- Al4BaO7 in #15: ML-HSE06 electronic dielectric constant 2.68
- As2GeS in #31, S_Ge, optimal growth conditions for forming the defect: ML-r2SCAN+rVV10 with HSE06 band edges (remark: further charges may be stable) energy of defect formation with the Fermi level at the gap centre 1.64 eV
- titanium digermanide (TiGe2) in #180, Ge_Ti–Ti_Ge double antisite, charge: 0: ML-r2SCAN formation energy of a close antisite pair 3.22 eV
- Na0.5Ag0.5TaO3/BaTiO3 on YSc0.25In0.75O3(001): an ML model of a dielectric-dependent hybrid+SOC (remark: this method failed a lab check) conduction band offset E_c(BaTiO3) − E_c(Na0.5Ag0.5TaO3) -0.44 eV
- Fe(110) on a SnO2-terminated BaSnO3(001) substrate: ML-r2SCAN+rVV10 (remark: this method failed a lab check) interface separation energy 2.33 J/m^2
- Ca2InO6Te in #174: ML-r2SCAN heat of formation -2.12 eV atom⁻¹
- amorphous zinc scandium oxide (Zn0.63Sc0.37O1.185): ML-r2SCAN+rVV10 (remark: a learned potential made the glass) per-atom formation energy -2.47 eV atom⁻¹
- β-In0.25Al0.75GaO3–β-Ga1.25Al0.75O3 heterointerface (substrate: β-In0.25Ga1.75O3(001)): an ML model of a dielectric-dependent hybrid+SOC (remark: this method failed a lab check) valence band offset E_v(β-Al0.75In0.25GaO3) − E_v(β-Al0.75Ga1.25O3) 0.01 eV